Surrogate-model predictions

crystal  space group  case  theory  result
quartz (SiO2)  P3_221, #154  Fe-Mg pair (Fe_i–Mg_Si)  estimated HSE06  binding energy of the complex for neutral defects (energy cost of separating the pair) 5.4 eV
anatase TiO2  -  Cu-Ba pair (Cu_Ti–Ba_Ti)  surrogate HSE06  binding energy of the complex for Ba_Ti^-2 + Cu_Ti^-3 -> (Ba_Ti-Cu_Ti)^-5 (energy cost of separating the pair) -0.18 eV
α-Al2O3  -  Cu-Ta pair (Cu_i–Ta_Al)  ML-predicted HSE06  binding energy of the complex for neutral defects (energy cost of separating the pair) 2.1 eV
diamond cubic Si  Fd-3m  interstitial Mn next to interstitial vanadium (V, which isn't a vacancy)  ML-predicted HSE06  binding energy of the complex for Mn_i^0 + vanadium_i^+1 -> (Mn_i-vanadium_i)^+1 (energy cost of separating the pair) 1.11 eV
polar orthorhombic HfO2  Pca2_1, #29  Ti-Mn pair (Ti_Hf–Mn_Hf)  estimated HSE06  binding energy of the complex for Mn_Hf^+1 + Ti_Hf^0 -> (Mn_Hf-Ti_Hf)^+1 (energy cost of separating the pair) 0.19 eV
4H-SiC  P6_3mc, #186  C-Cu pair (C_i–Cu_Si)  surrogate HSE06  binding energy of the complex for neutral defects (energy cost of separating the pair) 4.14 eV
2H-MoS2  P6_3/mmc, #194  N-Fe pair (N_S–Fe_Mo)  ML-HSE06  binding energy of the complex for neutral defects (energy cost of separating the pair) 0.08 eV
bixbyite In2O3  Ia-3, #206  vacancy-Sr pair (V_In–Sr_In)  surrogate HSE06  binding energy of the complex for Sr_In^0 + V_In^+1 -> (Sr_In-V_In)^+1 (energy cost of separating the pair) 2.01 eV
zincblende CdTe  F-43m, #216  C-Ag pair (C_Cd–Ag_Cd)  estimated HSE06  binding energy of the complex for Ag_Cd^-1 + C_Cd^+2 -> (Ag_Cd-C_Cd)^+1 (energy cost of separating the pair) 0.69 eV
cubic BN  F-43m, #216  Fe-vacancy pair (Fe_i–V_N)  ML-HSE06  binding energy of the complex for n-type limit, EF = Ec (energy cost of separating the pair) 3.89 eV
monoclinic InGaZnO4  P2/m, #10  La-Ag pair (La_Zn–Ag_Zn), ordered alloy  ML-predicted HSE06  binding energy of the complex for Ag_Zn^-1 + La_Zn^+1 -> (Ag_Zn-La_Zn)^0 (energy cost of separating the pair) 0.43 eV
wurtzite GaN  -  F-C pair (F_i–C_N)  ML-HSE06  binding energy of the complex for n-type limit, EF = Ec (energy cost of separating the pair) -0.46 eV
zincblende InP  -  Y-C pair (Y_In–C_P)  estimated HSE06  binding energy of the complex for n-type limit, EF = Ec (energy cost of separating the pair) 0.08 eV
cubic Y2O3  -  N-Ba pair (N_O–Ba_Y)  ML-estimated HSE06  binding energy of the complex for Ba_Y^0 + N_O^+4 -> (Ba_Y-N_O)^+4 (energy cost of separating the pair) 1.3 eV
ZnTe  F-43m  Lu on Zn's site next to interstitial Co  estimated HSE06  binding energy of the complex for EF = Ev + Eg/2 (energy cost of separating the pair) -0.17 eV
hexagonal La2O3  -  Li-C pair (Li_La–C_La)  ML-HSE06  binding energy of the complex for C_La^+2 + Li_La^0 -> (C_La-Li_La)^+2 (energy cost of separating the pair) 1.02 eV